Ba₂Eu₂Fe₂Li₂O₁₁ (P4mm, No. 99)
functional: ML-r2SCAN+U
transport spin polarisation: 98 %